Machine-learning estimates for known or invented materials (not simulated directly)

According to ML-DFT (r2SCAN), intermetallic Y$_5$MgCo$_2$ (space group Immm, No. 71) has an unscreened plasma frequency of 1.98 eV. At the ML-DFT (r2SCAN) level, the tungsten chromium cobalt silicide W$_4$CrCo$_6$Si (space group Amm2, No. 38) shows an unscreened plasma frequency of 2.12 eV. At the ML-DFT (r2SCAN) level, the scandium zirconium molybdenum carbide ScZrMo$_2$C$_3$ (space group Cm, No. 8) shows an unscreened plasma frequency of 3.34 eV. At the ML-DFT (r2SCAN) level, intermetallic TiTlAl$_5$ (space group P4/mmm, No. 123) shows an unscreened plasma frequency of 5.03 eV. At the ML model of the bands' velocities (r2SCAN, with PBEsol's spin-orbit correction) level, intermetallic Y$_5$AuGa$_2$ (space group I4/mcm, No. 140) shows a ħω_p (r²SCAN) of 1.83 eV. According to ML-DFT (r2SCAN), Eu2Co8Si3Ge5 (space group P6/mmm) has an unscreened plasma frequency of 2.53 eV. At the ML-DFT (r2SCAN) level, the cobalt palladium silicide CoPd$_3$Si$_8$ (space group Pm$\bar{3}$m, No. 221) shows an unscreened plasma frequency of 4.95 eV. At the ML-DFT (r2SCAN) level, intermetallic Ir$_2$Pd (space group Immm, No. 71) shows an unscreened plasma frequency of 7.29 eV. At the ML-DFT (r2SCAN) level, intermetallic HfNi$_2$ (space group Fd$\bar{3}$m, No. 227) shows an unscreened plasma frequency of 3.26 eV. At the ML-DFT (r2SCAN) level, intermetallic LaRu$_2$Ga$_5$ (space group Immm, No. 71) shows an unscreened plasma frequency of 4.21 eV. At the ML-DFT (r2SCAN) level, CeAg2Sb2 (space group I4/mmm) shows an unscreened plasma frequency of 2.86 eV. According to ML-DFT (r2SCAN), Hf$_{21}$Nb$_7$B$_{24}$C$_3$N$_9$ (space group Amm2, No. 38) has an unscreened plasma frequency of 3.29 eV. At the ML-DFT (r2SCAN) level, intermetallic YIr (space group P6$_3$/mmc, No. 194) shows an unscreened plasma frequency of 3.82 eV. According to ML-DFT (r2SCAN), Pa2Os6B (space group P6/mmm) has an unscreened plasma frequency of 3.33 eV. According to ML-r2SCAN+U, tetragonal BaGd$_2$Mn$_2$O$_7$ (space group P4$_2$/mnm, No. 136) has an unscreened plasma frequency of 2.06 eV. At the ML-DFT (r2SCAN) level, Ba2Sr2Ta8Zn3Si7 (space group I4/mmm) shows an unscreened plasma frequency of 2.75 eV. At the ML-r2SCAN+rVV10 level, Y$_5$Sb$_4$Br (space group I4/m, No. 87) shows an unscreened plasma frequency of 3.47 eV. According to ML-r2SCAN, from the Fermi surface, the titanium palladium nitride Ti$_4$Pd$_2$N (space group Fd$\bar{3}$m, No. 227) has a directionally averaged Drude plasma energy of 1.82 eV. According to ML-DFT (r2SCAN), Fe4CoNi3Ge4 (space group P-3m1) has an unscreened plasma frequency of 4.12 eV. According to ML-DFT (r2SCAN), intermetallic Cu$_5$Ag (space group P4/mmm, No. 123) has an unscreened plasma frequency of 8.67 eV. According to ML-DFT (r2SCAN), BaCaIn4Au3 (space group P-3m1) has an unscreened plasma frequency of 4.30 eV. According to ML-DFT (r2SCAN), intermetallic La$_3$Ni$_2$PtSn$_3$ (space group P$\bar{6}$2m, No. 189) has an unscreened plasma frequency of 2.14 eV. According to ML-r2SCAN, from the Fermi surface, SiSbPd (space group Fddd) has a directionally averaged Drude plasma energy of 3.32 eV. At the ML-DFT (r2SCAN) level, Sr3In8 (space group Immm) shows an unscreened plasma frequency of 3.62 eV.